ML-r2SCAN meta-GGA gives Ta2FeRu (space group Fm-3m) a Drude plasma energy ħΩ_p of 4.22 eV. ML-r2SCAN+rVV10 with HSE06 band edges gives KLaO2(10-14) [R-3m] on a CuInS2(101) [I-42d] substrate a valence band offset (KLaO2 relative to CuInS2) of -0.53 eV.